Machine-learning estimates, not calculations

1. InP in F-43m, Be migration by the interstitial mechanism, zinc-blende, charge 0: ML-predicted r2SCAN migration barrier 1.03 eV
2. 4H-SiC in P63mc, vanadium (V, which isn't a vacancy) on Si's site next to interstitial Cl: ML-HSE06 (remark: shallow levels aren't counted) (0/2-) defect level above the top of the valence band 2.86 eV
3. cubic In2O3, pair made of Al replacing In and an interstitial H atom: estimated HSE06 Eb (> 0 is attractive) for neutral defects 0.23 eV
4. diamond-cubic Si, migration of the Sr_Si–v_Si pair, charge state +2: estimated r2SCAN migration barrier 2.35 eV
5. diamond-cubic C, migration of the S interstitial, charge state -2: surrogate r2SCAN migration barrier 3.84 eV
6. zinc-blende AlAs, migration of the Bi interstitial, charge state -1: ML-predicted r2SCAN migration barrier 1.16 eV
7. ZnTe in F-43m, pair made of Sr replacing Zn and an interstitial C atom: ML-predicted HSE06 (remark: shallow levels aren't counted) (2+/+) defect level above the top of the valence band 0.31 eV
8. MgO in Fm-3m, Ga on Mg's site next to Sn on Mg's site: estimated HSE06 Eb (> 0 is attractive) for neutral defects 0.41 eV
9. monoclinic HfO2 in P2_1/c, pair made of Be replacing Hf and Ta replacing Hf: estimated HSE06 Eb (> 0 is attractive) for neutral defects 3.62 eV
10. beta-Si3N4 in P6_3/m, pair made of In replacing Si and P replacing Si: ML-estimated HSE06 Eb (> 0 is attractive) for Fermi level in the middle of the gap 0.8 eV
11. alpha-quartz SiO2 in P3_221, pair made of Sc replacing Si and an interstitial Cr atom: ML-HSE06 Eb (> 0 is attractive) for (Sc_Si-Cr_i)^{0} formed from Sc_Si^{-} + Cr_i^{+} 1.56 eV
12. h-BN, pair made of Cd replacing B and Li replacing B: ML-HSE06 Eb (> 0 is attractive) for (Cd_B-Li_B)^{3-} formed from Cd_B^{-} + Li_B^{2-} -1.29 eV
13. beta-Ga2O3 in C2/m, Cl on O's site next to interstitial Na: estimated HSE06 Eb (> 0 is attractive) for (Cl_O-Na_i)^{2+} formed from Cl_O^{+} + Na_i^{+} -0.34 eV
14. monoclinic ZrO2 in P2_1/c, pair made of As replacing Zr and an interstitial Co atom: ML-estimated HSE06 Eb (> 0 is attractive) for (As_Zr-Co_i)^{+} formed from As_Zr^{0} + Co_i^{+} 0.99 eV
15. wurtzite GaN, pair made of F replacing N and an interstitial Cr atom: ML-estimated HSE06 Eb (> 0 is attractive) for neutral defects 1.14 eV
16. θ-Al2O3 in C2/m, pair made of Cd replacing Al and Na replacing Al: ML-HSE06 (remark: shallow levels aren't counted) (0/-) defect level below the bottom of the conduction band 5.42 eV
17. ZB GaAs, pair made of Ca replacing Ga and a missing As atom: surrogate HSE06 Eb (> 0 is attractive) for (Ca_Ga-v_As)^{2-} formed from Ca_Ga^{-} + v_As^{-} 0.61 eV
18. wurtzite AlN in P6_3mc, pair made of C replacing Al and S replacing N: ML-HSE06 Eb (> 0 is attractive) for (C_Al-S_N)^{+} formed from C_Al^{0} + S_N^{+} 1.63 eV
19. tetragonal SrTiO3, migration of the W interstitial, charge state +4: ML-estimated HSE06 migration barrier 2.71 eV
20. ZnO in P63mc, N migration by the interstitial mechanism, wurtzite, charge -3: estimated r2SCAN migration barrier 1.65 eV
21. 2H-MoS2 in P6_3/mmc, pair made of Ti replacing Mo and Y replacing Mo: ML-HSE06 (remark: shallow levels aren't counted) (-/2-) defect level below the bottom of the conduction band 0.88 eV
22. rutile TiO2 in P4_2/mnm, pair made of Be replacing Ti and a missing Ti atom: ML-predicted HSE06 Eb (> 0 is attractive) for neutral defects 0.87 eV
23. alpha-BeO, pair made of Cl replacing O and Ti replacing Be: ML-HSE06 (remark: shallow levels aren't counted) (2+/+) defect level above the top of the valence band 4.4 eV